Calculated results with some random noise added

crystal & space group & case & method & result \\
\hline
4H-SiC & P63mc & Cl in place of one C atom paired with Sc substituting for Si & approximate HSE06 & binding energy (positive if they attract) (Cl_C(+1) + Sc_Si(-1) → Cl_C–Sc_Si(0)) 1.23 eV \\
baddeleyite-type HfO2 & - & C on O's site next to a vacancy of O & approximate HSE06 & binding energy (positive if they attract) (Fermi level at the conduction band's bottom) -0.21 eV \\
wurtzite AlN & P63mc & Ca_Al-Zr_Al complex & approximate HSE06 & binding energy (attraction positive) for Ca_Al(-1) + Zr_Al(0) → Ca_Al–Zr_Al(-1) 0.15 eV \\